Calculated results with some random noise added

## wurtzite GaN [P6₃mc], substitutional In on the Ga site paired with an interstitial Li atom (In_Ga–Liᵢ)
approximate HSE06 results
E_bind (neutral defects, isolated defects minus complex): 0.23 eV

## monoclinic HfO2 [P21/c], In on Hf's site next to Si on Hf's site
approximate HSE06 results
remark: some electrons of In_Hf–Si_Hf(-2) may be the host's own
E_bind (In_Hf⁻¹ + Si_Hf⁻¹ ⇌ (In_Hf–Si_Hf)⁻², isolated defects minus complex): 0.06 eV

## monoclinic Ga₂O₃, substitutional Cl on the O site paired with substitutional Hf on the Ga site (Cl_O–Hf_Ga)
approximate HSE06 results
E_bind (Fermi level at the host's own trapped hole's level, isolated defects minus complex): -0.88 eV